According to ML-DFT (r2SCAN), the interface between Nb<sub>3</sub>Mo and a-HfSiO<sub>4</sub> (remark: a learned potential made the glass) has a W<sub>sep</sub> (unrelaxed) of 2.03 J/m2.
At the ML-r²SCAN+rVV10 level, C<sub>24</sub>H<sub>46</sub>S<sub>2</sub>P<sub>2</sub>Pd [P-1] shows a conduction-band effective mass of 8.0 m_0.
According to ML-DFT (r2SCAN), the (01-12) facet of Ba<sub>3</sub>Sr<sub>2</sub>La<sub>4</sub>Ni<sub>27</sub> intermetallic [R-3m] has a work function Φ of 2.89 eV.
At the ML-r²SCAN+rVV10 level, amorphous Ta91Ba6Hf3 oxide (remark: a learned potential made the glass) shows a density of 7.47 g/cm³.
At the ML-r²SCAN with HSE06 band edges level, O vacancy in Cu2NaAlO4 [P-42m] (in the growth that favours it most) (remark: further charges may be stable) shows a defect formation energy at mid-gap of 1.58 eV.
According to ML-r²SCAN+U, a neutral vacant neodymium site in Nd<sub>3</sub>ScO<sub>6</sub> (neodymium scandium oxide) [R-3] (in the neodymium-rich limit) has a defect formation enthalpy ΔH<sub>f</sub> of 12.98 eV.
At the ML-DFT (r2SCAN) level, the (010) NaAsS<sub>3</sub> surface [Cmc2<sub>1</sub>] shows an ionization potential (IP) of 6.00 eV.
According to ML-r²SCAN+rVV10, the (20-1) surface of Zn3O2(CO3) [P2/m] has a surface energy per unit area of 0.92 J/m2.
At the ML-r²SCAN+rVV10 level, CrO2F2 [R-3m] shows a bulk modulus of 19.3 GPa.
At the ML-r²SCAN+rVV10 level, Sc<sub>4</sub>SiC<sub>2</sub> [Cmcm] shows a formation energy of -0.68 eV atom⁻¹.
According to ML-DFT (r2SCAN), NaY2Sn6 [Cmmm] has a formation energy of -0.44 eV atom⁻¹.
At the ML-DFT (r2SCAN) level, the (10-11) facet of Ti<sub>2</sub>TaTc<sub>2</sub>C<sub>3</sub> (titanium tantalum technetium carbide) [R-3m] shows a work function Φ of 3.82 eV.
According to ML-r²SCAN+rVV10, Sr<sub>3</sub>MgAs<sub>6</sub>O<sub>18</sub>I<sub>2</sub> [P3] has a formation energy of -1.95 eV atom⁻¹.
According to an ML model of a dielectric-dependent hybrid+SOC, a β-(Al<sub>x</sub>In<sub>1−x</sub>)<sub>2</sub>O<sub>3</sub> (x = 0.75)/β-(In<sub>x</sub>Ga<sub>1−x</sub>)<sub>2</sub>O<sub>3</sub> (x = 0.125) heterostructure on a (010) β-Ga<sub>2</sub>O<sub>3</sub> substrate (remark: this method failed a lab check) has a valence band discontinuity ΔE<sub>v</sub> (positive if higher in β-Al<sub>1.5</sub>In<sub>0.5</sub>O<sub>3</sub>) of -0.19 eV.
At the ML-DFT (r2SCAN) level, Y<sub>4</sub>VCr<sub>2</sub>Ge<sub>6</sub>B<sub>6</sub> [P4mm] shows a resistivity ρ at 300 K of 50 uOhm cm.
At the ML-r²SCAN with HSE06 band edges level, the W/β-Ga<sub>2</sub>O<sub>3</sub>(100) contact (remark: this method failed a lab check) shows an n-type Schottky barrier of 0.34 eV.